Estimates from a network trained on simulations for materials that may not exist (not simulated directly).

With ML-r2SCAN+rVV10 with HSE06 band edges, we obtain for a H interstitial defect in zirconium trisulfide (ZrS3) (P21/m) (under the most favorable growth conditions for the defect) (remark: further charges may be stable) a formation energy ΔEf with the Fermi level at the center of the bandgap of 1.34 eV.
Calculations on a Li interstitial defect in olivine-type magnesium thioaluminate (under the most favorable growth conditions for the defect) with ML-r2SCAN with HSE06 band edges (remark: further charges may be stable) yield a formation energy ΔEf with the Fermi level at the center of the bandgap of 0.15 eV.
Calculations on an In interstitial defect in C12A7 (Ca12Al14O33) (I-4) with an ML model of the study of a defect (r2SCAN, against HSE06's band edges) (remark: further charges may be stable) yield a defect formation energy (DFE) with EF at the center of the band gap, under defect-favoring growth conditions of 1.24 eV.
Calculations on the Si vacancy in Ag4MgS4Si2Te4Zn (P-1) (under the most favorable growth conditions for the defect) with ML-r2SCAN with HSE06 band edges (remark: further charges may be stable) yield a formation energy ΔEf with the Fermi level at the center of the bandgap of 1.75 eV.
With an ML model of the study of a defect (r2SCAN, against HSE06's band edges), we obtain for Tl on C's site in C8H7N3 (P21/c) (remark: further charges may be stable) a defect formation energy (DFE) with EF at the center of the band gap, under defect-favoring growth conditions of 2.89 eV.
With an ML model of the study of a defect (r2SCAN, against HSE06's band edges), we obtain for interstitial H in MgZrO3 (R3c) (remark: further charges may be stable) a defect formation energy (DFE) with EF at the center of the band gap, under defect-favoring growth conditions of 0.95 eV.
With ML-r2SCAN with HSE06 band edges, we obtain for a vanadium-for-In substitution in indium niobate (InNbO4) (P2/c) (under the most favorable growth conditions for the defect) (remark: further charges may be stable) a formation energy ΔEf with the Fermi level at the center of the bandgap of -0.57 eV.
Calculations on an O-for-P substitution in skutterudite cobalt triphosphide (under the most favorable growth conditions for the defect) with ML-r2SCAN with HSE06 band edges (remark: further charges may be stable) yield a formation energy ΔEf with the Fermi level at the center of the bandgap of 2.15 eV.
With ML-r2SCAN+rVV10 with HSE06 band edges, we obtain for Sb on Sn's site in MgHgSn2As4 (I-4) (in the growth that favours it most) (remark: further charges may be stable) a formation energy ΔEf with the Fermi level at the center of the bandgap of 0.38 eV.
With ML-r2SCAN with HSE06 band edges, we obtain for a Se-for-P substitution in zinc tetraphosphide (ZnP4) (P41212) (under the most favorable growth conditions for the defect) (remark: further charges may be stable) a formation energy ΔEf with the Fermi level at the center of the bandgap of 1.09 eV.
Calculations on a Mg-for-H substitution in C6H10N8O12Sr (C2/c) (under the most favorable growth conditions for the defect) with ML-r2SCAN with HSE06 band edges (remark: further charges may be stable) yield a formation energy ΔEf with the Fermi level at the center of the bandgap of 1.72 eV.
With ML-r2SCAN with HSE06 band edges, we obtain for a Ga-on-Ta antisite in GaO5SrTa (C2/c) (under the most favorable growth conditions for the defect) (remark: further charges may be stable) a formation energy ΔEf with the Fermi level at the center of the bandgap of 1.15 eV.
Calculations on the O self-interstitial in As2Fr2Ga2O7 (Imm2) with an ML model of the study of a defect (r2SCAN, against HSE06's band edges) (remark: further charges may be stable) yield a defect formation energy (DFE) with EF at the center of the band gap, under defect-favoring growth conditions of 1.59 eV.
With ML-r2SCAN+rVV10 with HSE06 band edges, we obtain for Te vacancy in ZnAl2Te4 (I-4) (in the growth that favours it most) (remark: further charges may be stable) a formation energy ΔEf with the Fermi level at the center of the bandgap of 2.27 eV.
Calculations on a Zr-for-Y substitution in CaS4Y2 (Pnma) (under the most favorable growth conditions for the defect) with ML-r2SCAN with HSE06 band edges (remark: further charges may be stable) yield a formation energy ΔEf with the Fermi level at the center of the bandgap of -0.54 eV.
Calculations on Te on Ga's site in Al4Ga2Si3TeSe2 (P4/mmm) (in the growth that favours it most) with ML-r2SCAN with HSE06 band edges (remark: further charges may be stable) yield a formation energy ΔEf with the Fermi level at the center of the bandgap of 1.83 eV.
With ML-r2SCAN with HSE06 band edges, we obtain for a Pm-for-Li substitution in Li4MgN6Si2Sr2 (C2/m) (under the most favorable growth conditions for the defect) (remark: further charges may be stable) a formation energy ΔEf with the Fermi level at the center of the bandgap of 2.11 eV.
With ML-r2SCAN with HSE06 band edges, we obtain for a Sn-for-Sb substitution in Al4O15Sb6 (R3) (under the most favorable growth conditions for the defect) (remark: further charges may be stable) a formation energy ΔEf with the Fermi level at the center of the bandgap of 1.22 eV.
With ML-r2SCAN with HSE06 band edges, we obtain for a Cl interstitial defect in Ca6O8Sn (Fm-3m) (under the most favorable growth conditions for the defect) (remark: further charges may be stable) a formation energy ΔEf with the Fermi level at the center of the bandgap of 3.41 eV.
With ML-r2SCAN with HSE06 band edges, we obtain for an Au-for-Sn substitution in CuS7SnTb3 (P63) (under the most favorable growth conditions for the defect) (remark: further charges may be stable) a formation energy ΔEf with the Fermi level at the center of the bandgap of 1.96 eV.
Calculations on a Ni-for-Mg substitution in Hg3MgS4 (P-43m) (under the most favorable growth conditions for the defect) with ML-r2SCAN+rVV10 with HSE06 band edges (remark: further charges may be stable) yield a formation energy ΔEf with the Fermi level at the center of the bandgap of 0.36 eV.
With ML-r2SCAN with HSE06 band edges, we obtain for a Sm-for-Ca substitution in Ca3Mo2O9 (R-3c) (under the most favorable growth conditions for the defect) (remark: further charges may be stable) a formation energy ΔEf with the Fermi level at the center of the bandgap of -0.52 eV.
With ML-r2SCAN with HSE06 band edges, we obtain for S vacancy in Ag2ZnGeS4 (Pc) (in the growth that favours it most) (remark: further charges may be stable) a formation energy ΔEf with the Fermi level at the center of the bandgap of 1.49 eV.
Calculations on S vacancy in Ba3Ge4S (Pnma) with an ML model of the study of a defect (r2SCAN+rVV10, against HSE06's band edges) (remark: further charges may be stable) yield a defect formation energy (DFE) with EF at the center of the band gap, under defect-favoring growth conditions of 1.05 eV.